Estimates, from a fitted model

For each compound: ML-estimated volume per atom [Å³ per atom]; ML-estimated Debye temperature [kelvin]; ML-estimated melting temperature [kelvin]
ZnCu₂SnSe₂S₂ [Fmm2, orthorhombic] = 21.4, 270, 1162
stannic chloride = 31.7, 135, 290
Hf₂Ru₂₁B₆ = 12.57, 410, 2056
HfGd2O4F2 = 13.09, 387, 2376
TeH₉C₃Se₂Cl₅ = 16.31, 177, 374
KCu₂P₃H₂N₃O = 14.08, 330, 814
FeH₁₂S₂O₁₂ = 9.29, 383, 507
Ho₁.₈ErCr₄.₂Ge₆ = 16.90, 365, 1575
SmSn₃Ru = 22.7, 232, 1391
Ti₃V₄CuO₁₇ [P2₁2₁2₁, orthorhombic] = 13.05, 474, 1433
Mn₂ZnH₄O₂F₈ = 10.14, 377, 754
La₃CoO₆ = 14.79, 374, 2108
V3TaBr3O6 = 16.73, 268, 1526
MgSr₂ = 43.0, 190, 903
Ba0.92Ca0.08GeO3 = 16.58, 346, 1619
TlBrO₄ = 16.93, 176, 598
LiNiH₃ = 6.87, 583, 879
La2Bi5Br21 = 34.5, 124, 648
LaCo5As3 = 14.72, 368, 1514
MnCo₅ = 11.54, 449, 1618
C₀.₈Si₀.₂ [P3₁21, trigonal] = 8.69, 1200, 2029
Nd5S4 = 24.7, 267, 2059
MnPd₂ [Pnma, orthorhombic] = 14.92, 309, 1632
OsHfGeC = 13.98, 297, 2137
Ho₂TeO₂ = 18.84, 275, 2251
Cs₂RbFeC₆N₆ = 21.1, 210, 702
Cs3YbSe3O12 = 19.52, 207, 1011
CdCo₃O = 11.82, 336, 1386
CrH₅C₆ClN₂O₄ = 12.21, 302, 621
Li₅Ca₆HfGaO₁₂ = 12.09, 534, 1873
LiCrWO₅ = 10.35, 500, 1698
CsBrO₂F₂ = 20.5, 155, 478